Ca2GaSeS2 in No. 2 was studied in ML-r2SCAN + SOC, where its spin-splitting parameter α of the valence band equals 0.0000 eV Å.